Machine-learning estimates, not calculations

* β-SiC, complex of substitutional Mg on the C site and one Se atom in place of a host C atom at nearest-neighbour separation: ML-HSE06 binding energy of the pair in charge state +1 1.08 eV
* zircon, ZrSiO4, Hf in place of one Si atom beside Ge in place of one Si atom: surrogate HSE06 association energy for Ge_Si(0) + Hf_Si(+1) → Ge_Si–Hf_Si(+1) 0.12 eV
* wurtzite GaN, extra, interstitial N atom beside a C atom at an interstitial site: estimated HSE06 binding energy (positive if they attract) (between neutral defects) 2.25 eV
* InGaZnO4 (P2/m), one Zn atom in place of a host Ga atom with Re occupying one In site as its nearest neighbour, an ordered alloy: surrogate HSE06 charge-conserving binding energy for Re_In(+1) + Zn_Ga(-1) → Re_In–Zn_Ga(0) 0.39 eV
* monoclinic ZrO2, S on O's site next to interstitial H: ML-predicted HSE06 binding energy of the +1 complex 0.31 eV
* monoclinic HfO2, Br_O-I_O complex: surrogate HSE06 binding energy (positive if they attract) (Fermi level at the host's own trapped hole's level) -1.74 eV
* beta-Ga2O3 (C2/m), Ca on Ga's site next to interstitial Na: ML-predicted HSE06 reaction energy gain for Ca_Ga(-1) + Na_i(+1) → Ca_Ga–Na_i(0) 0.58 eV
* α-quartz SiO2, N_O-Na_Si pair: ML-HSE06 binding energy in the neutral charge state 3.61 eV